Machine-learning estimates, not calculations

[ML-HSE06] alpha-quartz SiO2 in P3_221, phosphorus-for-silicon substitution adjacent to an interstitial copper atom (remark: shallow levels aren't counted): (0/+2) CTL above the VBM = 3.85 eV
[ML-predicted r²SCAN] ZnTe, diffusion of interstitial zirconium, 4+ charge state: migration barrier = 1.71 eV
[ML-predicted HSE06] InP, diffusion of interstitial molybdenum, 2+ charge state: migration barrier = 1.31 eV
[ML-HSE06] monoclinic HfO2 in P2_1/c, interstitial iron atom adjacent to an interstitial hydrogen atom: binding energy for Fe_i[+1] + H_i[-1] -> (Fe_i-H_i)[0] (positive = bound) = 0.89 eV
[ML-HSE06] theta-Al2O3, iron-for-aluminum substitution adjacent to a vacancy on the aluminum sublattice (remark: shallow levels aren't counted): (-4/-3) CTL below the CBM = 1.16 eV
[estimated HSE06] C in Fd-3m, Sb on C's site next to interstitial Mn: binding energy for Sb_C[+1] + Mn_i[0] -> (Sb_C-Mn_i)[+1] (positive = bound) = 0.71 eV
[ML-estimated HSE06] monoclinic ZrO2 in P21/c, interstitial Cr next to interstitial Cu (remark: shallow levels aren't counted): (+2/+3) CTL above the VBM = 2.61 eV
[estimated HSE06] h-BN in P63/mmc, Si on B's site next to Ta on B's site (remark: shallow levels aren't counted): (0/+1) CTL above the VBM = 3.14 eV
[ML-HSE06] ZnGaInO4 in P2/m, hafnium-for-zinc substitution adjacent to a tungsten-for-indium substitution, an ordered alloy: binding energy for neutral defects (positive = bound) = -0.29 eV
[ML-HSE06] A-La2O3, phosphorus-for-lanthanum substitution adjacent to an yttrium-for-lanthanum substitution (remark: shallow levels aren't counted): (-2/0) CTL above the VBM = 4.33 eV
[surrogate HSE06] 2H-MoS2 in P63/mmc, Fe on Mo's site next to a vacancy of Mo: binding energy for neutral defects (positive = bound) = 0.1 eV
[estimated HSE06] Si, interstitial beryllium atom adjacent to an interstitial vanadium atom (remark: shallow levels aren't counted): (0/+1) CTL above the VBM = 1.01 eV